Estimates from a network trained on simulations for possibly hypothetical materials.

At the ML-DFT (r2SCAN) level, a-Na–Y–La–O (23.8 at.% Na, 13.9 at.% Y, 11.9 at.% La and 50.5 at.% O) (remark: a learned potential made the glass) shows a static k value of 15.7. According to ML-DFT (r2SCAN), a-Zn–Mg–In–O (22.9 at.% Zn, 15.8 at.% Mg, 9.1 at.% In and 52.3 at.% O) (remark: a learned potential made the glass) has a static k value of 12.2.